| Crystal | Space group | Functional | Surface energy [J/m²] |
|---|---|---|---|
| Cs2S2O7 (010) | C2/c | ML-r2SCAN | 0.2 |